# Approximate values from a learned model for possibly hypothetical materials

formula; symmetry; case; method; remark; result
Sr12Al8Mo3WO36; Ia-3; evaluated at temperature T = 300 K; ML-r2SCAN; -; phonon thermal conductivity of the isotopically pure crystal 3.6 W m-1 K-1
interface between Rh(001) and Ni2Si(210); -; -; ML-r2SCAN+rVV10; this method failed a lab check; work of separation 4.71 J m-2